# ML estimates for real and hypothetical materials

According to ML-r²SCAN+rVV10, Au₂BiSe₃ (P1) has a formation energy of -0.14 eV per atom.

According to ML-vdW-DF3-opt2, TiTe2 (C2/m) has a formation energy of -0.71 eV per atom.

According to ML-r²SCAN+rVV10, GdFe₃₀CuMoSe₁₂S₂₄ (P4mm) has a formation energy of -0.51 eV per atom.

At the ML-r²SCAN level, Sc2PdSi2 (C2/m) shows a formation energy of -0.95 eV per atom.